Estimates, from a fitted model

Columns: ML-estimated band-gap energy [eV]; ML-estimated Debye temperature θ_D [K]; ML-estimated bulk modulus [GPa]; ML-estimated linear thermal expansion coefficient [10⁻⁶/K]
SrVO2 1.36 520 132 11.9
K₀.₂Na₀.₈SnAsS₅ 2.22 220 20.9 20.8
Ag2 Fe1 Ge1 S4 1.91 240 62 6.3
Er1 Se3 Yb1 1.46 210 65 11.6
Eu1 Pr2 Sn1 Te8 Tl4 0.76 140 26.9 16.6
HfNi₀.₁Pb₀.₉O₃ 3.35 350 134 6.3
Bi₂Te₀.₇Se₂.₃ 0.27 180 41.6 14.6
Ca1 Ge1 Mn1 Te4 0.79 180 30.1 14.4
Be1 K6 O4 3.21 310 38.3 25.3
Te3 Tl2 Zr1 0.32 140 24.8 18.4
Cl1 O2 Sb1 Sr1 3.60 250 47.7 17.2
Hg4 K10 Si4 Te17 1.43 130 17.2 30.9
CsSn₀.₂₅Ge₀.₇₅Br₃ 2.29 140 14.8 29.5
F2 Ni6 O5 4.03 540 168 11.7
Ag2 Pd1 Se2 0.38 160 68 16.1
N4 Sc1 Sm3 1.27 490 173 9.0
Er2 Hg1 S4 1.95 210 75 7.2
Ba2 Fe4 S3 Te3 0.24 200 34.6 15.3
Ge3 In2 Se3 Te6 V1 0.77 170 33.6 12.0
AlO (aluminum monoxide) 3.61 660 127 7.8
Ba6 Bi2 Se11 Si1 1.49 180 36.0 16.9
Mg1 O20 Ta4 Y6 4.72 480 166 8.2
Ge2 Na2 Te6 Zn1 1.09 150 20.7 19.0
Hf₀.₉₉Zr₀.₀₁SiO₄ 7.66 620 248 3.4
Ba4 O21 Se6 V2 2.89 280 42.0 17.0
Ba7 S15 Se5 2.24 230 36.8 16.4
Ca2 O6 Sr1 Te1 4.12 480 121 10.4
K1 Li5 P2 Se8 2.56 210 25.1 26.3
Tl2Bi3Se7I 0.81 140 30.5 18.0
Br18 Pr2 Rb8 Te1 3.14 130 12.8 36.1
Ag₉PbSb₉Se₀.₁₉S₁₈.₈₁ 1.61 170 29.9 17.9
As2 Ga3 Ge9 Se27 Tl3 1.95 180 25.4 11.3